Estimates, from a fitted model

Columns: ML-estimated band gap energy [eV]; ML-estimated volume per atom [Å³/atom]; ML-estimated heat of formation [eV/atom]; ML-estimated Young modulus [GPa]; ML-estimated static dielectric constant
O6WYb2 4.12 12.10 -3.21 194 19
C2K3N3PtS2 2.79 21.5 -0.50 25.5 6.7
ZnAl2Se2.59Te1.41 2.93 26.3 -0.89 59 9
ZnFe1.26Al0.74O4 [Fd-3m, cubic] 2.30 10.18 -2.23 211 13
Be2In3Cu3Se8 1.58 22.2 -0.61 70 11
Na0.03Li0.97F 12.46 8.42 -3.20 111 9
Br8OPRe 1.65 30.8 -0.62 13.7 5.4
Eu2.97Co0.03In2P4 0.46 25.5 -1.04 79 17
BeEr2S4 3.00 21.5 -2.00 86 12
Pd0.4Pt0.6Se2 0.75 20.4 -0.34 67 21
GaGdSe3 1.90 25.1 -1.44 63 15
Mg0.5Fe0.5CO3 3.53 9.56 -1.94 139 7.5
O13PRb3W3 3.34 15.42 -2.38 76 15
Cu2CdGeS2.6Se1.4 1.77 20.9 -0.48 70 11
As2BrO10Pr5 3.56 16.42 -3.05 102 15
BaIn2SnSe5.88Te0.12 1.77 29.4 -0.94 40.6 15
BiPbS3 0.92 25.1 -0.37 50 80
P2Pb4Se0.3S5.7O21 4.51 14.04 -1.60 46.7 21
Br3Hf3N5NaRb5 2.61 23.9 -1.38 50.1 11
Co0.5Ni0.5Ta2O5.85N0.1 3.06 11.24 -2.67 231 30
In1.84Al0.16Se3 1.85 28.1 -0.68 39.0 12
As0.3V0.7BiO4 2.47 13.42 -1.80 95 36
AgBa4InTe6 1.59 36.0 -1.42 45.7 14
Lu0.3Tl2.7SbO3 2.07 20.9 -1.23 33.0 19
Bi0.57Sb1.43S3 1.41 24.5 -0.29 43.0 80
SrIn6GeO12 3.67 12.75 -2.08 157 15
In0.72Ga0.28AgS2 2.09 23.3 -0.55 47.6 9
In0.92Ga0.08P3 1.04 20.1 -0.17 72 18
GePdSe3 1.59 24.1 -0.37 34.2 11
GaN0.9999C0.0001 3.37 11.47 -0.75 289 9
Ca2N3Ta 2.73 15.39 -1.42 139 17
Bi2Te1.74Se1.26 0.24 31.6 -0.21 49.2 90